Estimates for ideal, clean interfaces

Crystal	Functional	Remark	Result
IrO2(100) deposited on LaRhO3(100)	ML-estimated r²SCAN+rVV10	this method failed a lab check: work of separation	work of separation per unit area 3.54 J/m²
LiGa(111) deposited on ZrW2(110)	ML-estimated r²SCAN+rVV10	-	work of separation per unit area 2.84 J/m²
Pnma Co2Si(001) on Cmcm Al2TiO5(010)	ML-estimated r²SCAN+rVV10	this method failed a lab check: work of separation	work of separation per unit area 1.3 J/m²
R32 Ni3S2(21-31) on F-43m InAs(110)	ML-estimated r²SCAN+rVV10	this method failed a lab check: work of separation	work of separation per unit area 0.58 J/m²
ScPt(110) deposited on tetragonal BaTiO3(100)	ML-estimated r²SCAN+rVV10	this method failed a lab check: work of separation	work of separation per unit area 2.05 J/m²
Ta2GaC(0001) deposited on V(111)	ML-estimated r²SCAN+rVV10	-	work of separation per unit area 4.71 J/m²
Ni3N(10-11) deposited on Ru(0001)	ML-estimated r²SCAN+rVV10	-	work of separation per unit area 4.31 J/m²
Pa-3 RuSe2(100) on I-42m Cu2CdSiTe4(001)	ML-estimated r²SCAN+rVV10	-	work of separation per unit area 1.02 J/m²
Xe(100) deposited on LaSeF(0001)	ML-estimated r²SCAN+rVV10	-	work of separation per unit area 0.27 J/m²
CoGa(110) deposited on NiO(100)	ML-estimated r²SCAN+rVV10	this method failed a lab check: work of separation	work of separation per unit area 1.1 J/m²
YH2(111) deposited on InGaSb2(112) [zincblende (110)]	ML-estimated r²SCAN+rVV10	this method failed a lab check: work of separation	work of separation per unit area 1.18 J/m²
Ir2P(111) deposited on Pd7Se4(110)	ML-estimated r²SCAN+rVV10	-	work of separation per unit area 2.77 J/m²
Au(001)/Ti5Si3(10−10) stack	ML-estimated r²SCAN+rVV10	this method has passed no lab check, and failed one on pairs that react	interface separation energy 3.24 J/m²
Li(110) on Sc2O3(110) (bixbyite structure)	ML-estimated r²SCAN+rVV10	this method failed a lab check: a work of adhesion's change between two substrates	interface separation energy 1.22 J/m²
TaRu(101) deposited on NbPd3(101)	ML-estimated r²SCAN+rVV10	-	work of separation per unit area 4.85 J/m²
Ir2P(110) deposited on Pb2ZrTiO6(110) [perovskite (100)]	ML-estimated r²SCAN+rVV10	this method failed a lab check: work of separation	work of separation per unit area 1.53 J/m²